Surrogate-model predictions for real and hypothetical materials (not simulated directly)

ML-r²SCAN+rVV10 run on Mn5GeH17C4N7O2 [P-1] finished: Debye temperature T_D = 351 K
ML-r²SCAN run on Hf2Ir4AuGe3 [P-3m1] finished: Debye temperature T_D = 249 K
ML-r²SCAN run on LaZnAs2Ru6 [C2] finished: Debye temperature T_D = 325 K
ML-r²SCAN run on Y4ZnGaAu2 [Cm] finished: Debye temperature T_D = 230 K